Estimated by a model fitted to DFT

Crystal	Case	Method	Remark	Result
Hf0.5Zr0.5O2 in hafnia's polar orthorhombic form, with Hf and Zr in alternate (001) planes	nearest-neighbor pair of substitutional Si on the Hf sublattice and P in place of one Hf atom	surrogate HSE06	shallow levels aren't counted	transition level above valence band (+3/+2) 0.48 eV
monoclinic ZrO2	complex of F at a site normally held by O and Se at a site normally held by O at nearest-neighbour separation	ML-HSE06	shallow levels aren't counted	transition level for +1/0 relative to the VBM 4.95 eV
4H-SiC	Cu on C's site next to interstitial C	ML-estimated HSE06	shallow levels aren't counted	transition level for +2/+1 relative to the VBM 0.76 eV
corundum (Al2O3)	Ta_Al-Ti_Al complex	ML-HSE06	-	binding energy (positive if they attract) (Fermi level at mid-gap) 0.18 eV